Pn-3m SiC2N4(110) on F-43m TiCoSb(110) / ML-r2SCAN+rVV10 with HSE06 band edges / valence-band offset (SiC2N4 minus TiCoSb): -1.96 eV